Surrogate-model predictions

Within ML-estimated r2SCAN+rVV10, SrIn2P2(0001) deposited on La2O2S(0001) is found to have an interface separation energy of 0.81 J/m2.